Estimated by a model fitted to DFT

Formula & Theory & Remark & Work of separation [J/m²] \\
\hline
Gd3BiO3(20-1)/MgBr2(0001) & surrogate r²SCAN+rVV10 & - & 0.34 \\
P21/c MoO2(100) on P6222 NbSi2(0001) & surrogate r²SCAN+rVV10 & - & 2.22 \\
YGe(010)/Sr2NBr(10-14) & surrogate r²SCAN+rVV10 & this method failed a lab check: work of separation & 1.47 \\
hexagonal NbN(10-10)/CuAl2(101) & surrogate r²SCAN+rVV10 & - & 2.42 \\
TiIr3(110)/ZrB12(100) & surrogate r²SCAN+rVV10 & - & 5.03 \\
Be(0001) on NaTaO3(010) (orthorhombic perovskite structure) & surrogate r²SCAN+rVV10 & this method failed a lab check: a work of adhesion's change between two substrates & 0.42 \\
NbAs2(20-1)/BaI2(101) & surrogate r²SCAN+rVV10 & this method failed a lab check: work of separation & 0.55 \\
LaZn5(10-10)/ZnSnP2(110) & surrogate r²SCAN+rVV10 & this method failed a lab check: work of separation & 2.28 \\